Machine-learning estimates, not calculations

1. monoclinic HfO2 (P2_1/c), Ta_Hf–Ti_Hf complex: surrogate HSE binding energy (positive if they attract) (Fermi level at the host's own trapped hole's level) -0.12 eV